Machine-learning estimates, not calculations

According to ML-r2SCAN+rVV10, Zr3Si(100) grown on YRh2(100) has an ideal work of separation (W_sep) of 4.1 J m⁻². According to ML-r2SCAN+rVV10, TiSb2(110) grown on NbP(001) has an ideal work of separation (W_sep) of 3 J m⁻². At the ML-r2SCAN+rVV10 level, ThN(100) grown on TaB(111) shows an ideal work of separation (W_sep) of 2.9 J m⁻². According to ML-r2SCAN+rVV10, the Be(0001)/baryte-structured BaSO4(100) interface (remark: this method failed a lab check: a work of adhesion's change between two substrates) has a separation work of 0.5 J m⁻². At the ML-r2SCAN+rVV10 level, Fm-3m HfB12(111) on Fm-3m ZrB12(111) shows an ideal work of separation (W_sep) of 6.5 J m⁻². At the ML-r2SCAN+rVV10 level, Pm-3n V3Si(110) on P42/mnm ZnF2(110) (remark: this method failed a lab check: work of separation) shows an ideal work of separation (W_sep) of 1.9 J m⁻². At the ML-r2SCAN+rVV10 level, the Rh(111)/anti-CdI2-structured Nb2C(01−12) interface (remark: this method has passed no lab check, and failed one on pairs that react) shows a separation work of 4.5 J m⁻². According to ML-r2SCAN+rVV10, Fd-3m HfMo2(100) on I-42m Cu2CdSnS4(001) (remark: this method failed a lab check: work of separation) has an ideal work of separation (W_sep) of 3.7 J m⁻². According to ML-r2SCAN+rVV10, Fd-3m PrPt2(100) on Pm-3m SrHg(110) has an ideal work of separation (W_sep) of 2 J m⁻². According to ML-r2SCAN+rVV10, CoSi2(111) grown on Sr3V2O8(0001) (remark: this method failed a lab check: work of separation) has an ideal work of separation (W_sep) of 0.6 J m⁻². At the ML-r2SCAN+rVV10 level, LaRh2(111) grown on ScNi2(110) shows an ideal work of separation (W_sep) of 3.3 J m⁻². According to ML-r2SCAN+rVV10, BaF2(110) grown on La2Hf2O7(110) has an ideal work of separation (W_sep) of 0.7 J m⁻². According to ML-r2SCAN+rVV10, Fm-3m Al(100) on Fm-3m LiCl(100) (remark: this method failed a lab check: work of separation) has an ideal work of separation (W_sep) of 0.3 J m⁻². According to ML-r2SCAN+rVV10, W5Si3(100) grown on BaBr2(100) (remark: this method failed a lab check: work of separation) has an ideal work of separation (W_sep) of 0.7 J m⁻². At the ML-r2SCAN+rVV10 level, Ge2As2Te5(0001) grown on cubic ZrO2(111) shows an ideal work of separation (W_sep) of 0.3 J m⁻². At the ML-r2SCAN+rVV10 level, Pm-3m MgPd(110) on P-62m Yb3Si5(10-11) shows an ideal work of separation (W_sep) of 2 J m⁻². At the ML-r2SCAN+rVV10 level, V2C(110) grown on ZrB12(110) shows an ideal work of separation (W_sep) of 5.9 J m⁻². At the ML-r2SCAN+rVV10 level, AlB2-type YSi2(10-11) grown on Rh(100) shows an ideal work of separation (W_sep) of 4.6 J m⁻². According to ML-r2SCAN+rVV10, PdGe(011) grown on TaN(10-10) (P-6m2) has an ideal work of separation (W_sep) of 1.2 J m⁻². At the ML-r2SCAN+rVV10 level, Ni(001) on CaO(001) (rock salt structure) (remark: this method failed a lab check: a work of adhesion's change between two substrates) shows a separation work of 1.3 J m⁻². At the ML-r2SCAN+rVV10 level, Fm-3m CoSi2(110) on Pnnm FeAs2(010) (remark: this method failed a lab check: work of separation) shows an ideal work of separation (W_sep) of 2.4 J m⁻². At the ML-r2SCAN+rVV10 level, WC(10-10) grown on V3B2(100) shows an ideal work of separation (W_sep) of 6.2 J m⁻². At the ML-r2SCAN+rVV10 level, Cu3Al(001) grown on CsO(011) (remark: this method failed a lab check: work of separation) shows an ideal work of separation (W_sep) of 0.5 J m⁻². According to ML-r2SCAN+rVV10, Yb(100) grown on Os(10-10) has an ideal work of separation (W_sep) of 3.3 J m⁻². According to ML-r2SCAN+rVV10, TiAl3(112) grown on TmAu(110) has an ideal work of separation (W_sep) of 2.5 J m⁻². At the ML-r2SCAN+rVV10 level, Au(110) grown on TaRu(110) shows an ideal work of separation (W_sep) of 3.5 J m⁻². At the ML-r2SCAN+rVV10 level, the Au(001)/M′-fergusonite-structured YTaO4(010) interface (remark: this method failed a lab check: a work of adhesion's change between two substrates) shows a separation work of 0.6 J m⁻². According to ML-r2SCAN+rVV10, ScAl3(100) grown on Pd13Te3(100) has an ideal work of separation (W_sep) of 4.3 J m⁻². At the ML-r2SCAN+rVV10 level, Cs2GeF6(110) grown on TbN(100) shows an ideal work of separation (W_sep) of 0.5 J m⁻². At the ML-r2SCAN+rVV10 level, IrP3(100) grown on SnF4(001) shows an ideal work of separation (W_sep) of 0.3 J m⁻². At the ML-r2SCAN+rVV10 level, Pbcn CaNb2O6(100) on C2/c BiO2(100) shows an ideal work of separation (W_sep) of 2.3 J m⁻². According to ML-r2SCAN+rVV10, CuGaSe2(110) grown on RbTmS2(0001) has an ideal work of separation (W_sep) of 0.2 J m⁻².